Estimates for ideal, clean interfaces

## TiC(100)/Mo3Ge(100) junction
ML-predicted r²SCAN+rVV10 results
work of interfacial separation: 3.08 J/m^2

## GaSb(110)/GdAlO3(100) junction
ML-predicted r²SCAN+rVV10 results
work of interfacial separation: 0.48 J/m^2

## Ti5Si3(0001)/Ga(001) junction
ML-predicted r²SCAN+rVV10 results
work of interfacial separation: 3.18 J/m^2

## InTe(110)/NbGa3(101) junction
ML-predicted r²SCAN+rVV10 results
work of interfacial separation: 1.54 J/m^2

## LaMg2(111)/tetragonal HfO2(101) junction
ML-predicted r²SCAN+rVV10 results
remark: this method failed a lab check: work of separation
work of interfacial separation: 1.47 J/m^2

## Mo(110)–LiCl(110) interface
ML-predicted r²SCAN+rVV10 results
remark: this method failed a lab check: a work of adhesion's change between two substrates
work of separation (WoS): 0.78 J/m^2

## CuAl2(101)/RbAlF4(100) junction
ML-predicted r²SCAN+rVV10 results
remark: this method failed a lab check: work of separation
work of interfacial separation: 0.49 J/m^2

## Hf(0001)–CaCO3(10−14) interface
ML-predicted r²SCAN+rVV10 results
remark: this method failed a lab check: a work of adhesion's change between two substrates
work of separation (WoS): 1.03 J/m^2